Neural-network predictions for known or invented materials (not calculations).

When Sc2AlSi3 (space group P-4m2) is calculated with ML-r2SCAN+rVV10, the magnetic moment per atom is 0.000 μB/atom. When ordered OPt2Sn1.5Si0.5 (space group P-4m2) is calculated with ML-r2SCAN, the resistivity × MFP along the best axis is 15.1 ×10⁻¹⁶ Ω m². We ran ML-r2SCAN on YLaRh2In4 (space group P-3) and found that its interband ε2 at 1.25 eV is 23.2. When Al2RhSe5 (space group Cmcm) is calculated with ML-r2SCAN, the L* is 61.4. We ran ML-r2SCAN on Ni8SiAs2 (space group C2/m) and found that its maximum plasma energy ħω_p is 4.03 eV. When Ca6N3I2Br (space group P-3m1) is calculated with ML-r2SCAN, the m*_DOS,h is 9.2 m₀. We ran ML-r2SCAN on Li2CaB4N4H20 (space group I41/a) and found that its elastic constant C33 is 32 GPa. When TlFeO4 (space group I41md) is calculated with ML-HSE06, the normal-incidence reflectivity from ε∞ is 0.263. When Sc3Ga2SnP9Rh18 (space group P2/c) is calculated with ML-r2SCAN, the 650 nm reflectance is 52.0 %. We ran ML-r2SCAN+U on Be2MnF6 (space group C2/c) (at 300 K) and found that its phonon thermal diffusivity Dph is 0.84 mm²/s. We ran ML-r2SCAN+U on a (101) slab of MnSnF6 (space group P-1) and found that its estimated E_gap at the surface is 2.68 eV. When Ba2TiO3(TeO3) (space group R3) is calculated with ML-r2SCAN, the non-SOC r2SCAN band gap is 2.65 eV. When TmNi2H2C (space group I4/mmm) is calculated with ML-r2SCAN, the wavelength at the reflectance minimum is 517 nm. When CsY3F10 (space group P63mc) is calculated with ML-r2SCAN, the Froehlich coupling parameter of the electron polaron is 6.4. We ran ML-r2SCAN on CrCoO4 (space group Cmmm) and found that its Curie–Weiss temperature is 446 K. When Cr12Ni7AgPd2 (space group Pm-3) is calculated with ML-r2SCAN, the elastic constant C11 is 242 GPa. We ran ML-r2SCAN on Y12Al2InBi3S27 (space group Pmn21) and found that its energy difference between the first and second conduction bands is 0.00 eV. When Cs8TiP4Pd2PtS20 (space group I-4) is calculated with ML-r2SCAN+rVV10 and r2SCAN, the max. polar LO freq. is 612 1/cm. We ran ML-r2SCAN+U on a (011) slab of Fr4NiAg3F12 (space group Imma) and found that its average surface stress (fxx + fyy)/2 (positive in tension) is 0.12 N/m. We ran ML-r2SCAN on TaNiAg2 (space group Pmmn) and found that its density of states at the Fermi level is 0.482 per eV per atom. We ran ML-r2SCAN on Y3Cu4Si4 (space group Immm) and found that its resistivity × MFP along the best axis is 20.4 ×10⁻¹⁶ Ω m². We ran ML-r2SCAN on NbSbTe2 (space group C2) and found that its density of states at the Fermi level is 0.302 per eV per atom. We ran ML-r2SCAN on a (11-2) slab of Lu5Ti2O12 (space group C2/m) and found that its average surface stress (fxx + fyy)/2 (positive in tension) is 1.83 N/m. When VNiO4 (space group P2/c) (at 300 K) is calculated with ML-r2SCAN, the median τ of heat-carrying phonons is 4.2 ps. We ran ML-r2SCAN on ordered Ga0.875Al0.125NbO4 (space group Cm) and found that its hydrostatic pressure coefficient of the energy gap is 13 meV/GPa. We ran ML-r2SCAN on Mn5Cd5FeCo8Ni (space group P4/mmm) and found that its magnetic moment per atom is 1.421 μB/atom. When CaNi2Sb2 (space group P4/nmm) is calculated with ML-r2SCAN, the σ_abs/V for a small spherical nanoparticle in water at λ = 400–700 nm is 22.1 μm²/μm³. When LaY7Co8Si8C4 (space group P-1) is calculated with ML-r2SCAN, the lattice vibrational free energy at 298 K is 16 meV per atom. When YNb3Al2InSb (space group Cm) is calculated with ML-r2SCAN+rVV10, the lattice vibrational free energy at 600 K is -139 meV per atom. When CuPdLi (space group P-62m) is calculated with ML-r2SCAN, the wavelength at the reflectance minimum is 536 nm. When Sr2Rh4Zn3Sn (space group P-4m2) is calculated with ML-r2SCAN, the L* is 81.0. When LaMgMn21Tl2F54 (space group P212121) is calculated with ML-r2SCAN+U, the electron density-of-states effective mass is 2.9 m₀.